Machine-learning estimates, not calculations

{"formula": "TiAl(101) on NbTe₄(100)", "xc": "ML-estimated r²SCAN+rVV10", "work of separation [J/m²]": 1.31}
{"formula": "Sc-terminated ScB₂(11−21) (aluminium diboride structure) with a V(110) overlayer", "xc": "ML-estimated r²SCAN+rVV10", "remark": "this method has passed no lab check, and failed one on pairs that react", "work of separation [J/m²]": 3.15}
{"formula": "Cd(0001) on ZrS(001)", "xc": "ML-estimated r²SCAN+rVV10", "work of separation [J/m²]": 0.6}
{"formula": "Mo₂C(010) on Pt₂Si(101)", "xc": "ML-estimated r²SCAN+rVV10", "work of separation [J/m²]": 3.66}
{"formula": "Li(100) on Sr₂Sn(100)", "xc": "ML-estimated r²SCAN+rVV10", "remark": "this method failed a lab check: work of separation", "work of separation [J/m²]": 0.83}
{"formula": "Pm-3m VRh3(100) on C2/c LaNbO4(110)", "xc": "ML-estimated r²SCAN+rVV10", "remark": "this method failed a lab check: work of separation", "work of separation [J/m²]": 1.26}
{"formula": "Fm-3m YH2(110) on Pm-3m LaZn(110)", "xc": "ML-estimated r²SCAN+rVV10", "work of separation [J/m²]": 2.08}
{"formula": "BaAu₂P₄(001) on c-BN(110)", "xc": "ML-estimated r²SCAN+rVV10", "work of separation [J/m²]": 0.58}
{"formula": "In(001) on NbAu₂(10-11)", "xc": "ML-estimated r²SCAN+rVV10", "work of separation [J/m²]": 2.17}
{"formula": "Fm-3m Ag(110) on P4/mbm Mo3B2(201)", "xc": "ML-estimated r²SCAN+rVV10", "work of separation [J/m²]": 2.47}
{"formula": "Im-3m Fe(111) on Fm-3m Tl2PtCl6(111)", "xc": "ML-estimated r²SCAN+rVV10", "remark": "this method failed a lab check: work of separation", "work of separation [J/m²]": 1.68}
{"formula": "Cmcm ZrSi(010) on Fm-3m Pt(100)", "xc": "ML-estimated r²SCAN+rVV10", "work of separation [J/m²]": 5.07}
{"formula": "I4/m Ti5Te4(110) on P-6m2 NbN(10-10)", "xc": "ML-estimated r²SCAN+rVV10", "work of separation [J/m²]": 1.19}
{"formula": "C2/m Pt3Si(10-1) on Pm-3m NbIr3(100)", "xc": "ML-estimated r²SCAN+rVV10", "work of separation [J/m²]": 4.63}
{"formula": "PbClF(001) on AgLaOS(102)", "xc": "ML-estimated r²SCAN+rVV10", "work of separation [J/m²]": 0.7}
{"formula": "Co₂MnSn(100) on LaBi(100)", "xc": "ML-estimated r²SCAN+rVV10", "work of separation [J/m²]": 2.2}
{"formula": "ZnF₂(101) on PbSe(110)", "xc": "ML-estimated r²SCAN+rVV10", "work of separation [J/m²]": 0.48}
{"formula": "Pm-3m ThTe(110) on F-43m AlP(110)", "xc": "ML-estimated r²SCAN+rVV10", "remark": "this method failed a lab check: work of separation", "work of separation [J/m²]": 1.46}
{"formula": "RbLaO₂(10-14) on ZnCl₂(100)", "xc": "ML-estimated r²SCAN+rVV10", "work of separation [J/m²]": 1.05}
{"formula": "Bi(0001) on Ru-ended RuSi(111) (caesium chloride structure)", "xc": "ML-estimated r²SCAN+rVV10", "remark": "this method has passed no lab check, and failed one on pairs that react", "work of separation [J/m²]": 1.89}
{"formula": "CuAl₂(101) on HgIn(10-14)", "xc": "ML-estimated r²SCAN+rVV10", "work of separation [J/m²]": 1.58}
{"formula": "Au(100) on Mo₃Ge(111)", "xc": "ML-estimated r²SCAN+rVV10", "work of separation [J/m²]": 3.43}
{"formula": "Ta₄N₅(001) on ZnO₂H₂(001)", "xc": "ML-estimated r²SCAN+rVV10", "remark": "this method failed a lab check: work of separation", "work of separation [J/m²]": 1.78}
{"formula": "P63/mcm Sc5Ge3(10-11) on P63/mmc Sm(0001)", "xc": "ML-estimated r²SCAN+rVV10", "work of separation [J/m²]": 2.23}